About these data: all values are estimated by a machine-learned model of the named method and are neither calculated nor measured. Some random noise has been added.

Method: surrogate DFT-r2SCAN; property: interfacial segregation energy (energy at the preferred interface site, taking the semiconductor interior as zero); structure: the Al_i defect at the junction of YAs and SiGe (100) (remark: an idealized interface); value: -2.2 eV.
In the case of the lithium interstitial held at a single S3V defect in diamond cubic silicon (No. 227) (remark: all defects neutral), the interstitial trapping energy from surrogate DFT-HSE06 is 2.0 eV.
The predicted binding energy of the complex (positive if bound) for neutral defects for the O_{P}–Li_{i} complex in zinc-blende indium phosphide (#216), using surrogate DFT-HSE06, is about 0.4 eV.
Within the surrogate DFT-HSE06 approximation, the association energy for neutral pair from neutral constituents (energy cost of separating the pair) for a tantalum interstitial next to a substitutional rhenium impurity at the germanium site in zinc-blende SiGe (compositionally ordered alloy) takes the value 2.00 eV.
The surrogate DFT-r2SCAN number for the relaxed work of separation of Ta2B (101) coated with Nb (110), with oxygen at a dose of 6.9e14 cm^-2 at the boundary (remark: not checked against measurements) is 3.0 J/m2.
What does surrogate r2SCAN+rVV10 give for the work of separation after relaxation of rutile-type TiO2 (101) coated with Co (0001), with 0.20 ML of boron at the boundary (remark: this method failed a lab check: a work of adhesion's change between two substrates)? 1.2 J/m2.
The entry for an interface between Mo2B (relaxed from COD 1511240) and Ge (111) containing interstitial molybdenum (remark: an idealized interface) records the surrogate DFT-r2SCAN segregation energy (best interface site versus semiconductor bulk, negative values favour pile-up) as -2.4 eV.
The surrogate DFT-r2SCAN result for the solute segregation energy (energy with the dopant at its preferred interface site less that with it in the semiconductor) of the platinum interstitial at the interface of Ge (110) with an overlayer of TiSi (remark: an idealized interface) is -2.5 eV.
The best-site segregation energy (interface minus semiconductor interior) for the Sc_i defect at the Ag (fcc)/Ge (111) interface (remark: an idealized interface), according to surrogate DFT-r2SCAN, is -1.72 eV.
The surrogate DFT-HSE06 number for the binding energy Eb for neutral defects (> 0 is attractive) of Cd on Si's site next to Re on Si's site in zinc-blende SiGe (F-43m, an ordered alloy) is 0.72 eV.
In the case of W (110)/ZrN (001) with chromium at a coverage of 0.42 ML between film and substrate (remark: not checked against measurements), the work of separation (relaxed separated slabs minus the joined interface, per unit area, with the impurity on its preferred side) from surrogate DFT-r2SCAN is 3.16 J/m2.
Our surrogate r2SCAN+rVV10 estimate of the relaxed work of separation (impurity left on the energetically preferred surface) for Al (111)/Al-ended AlB2 (0001) with nitrogen at an areal density of 5.4 nm^-2 between film and substrate (remark: this method has passed no lab check, and failed one on pairs that react) is 1.4 J/m2.
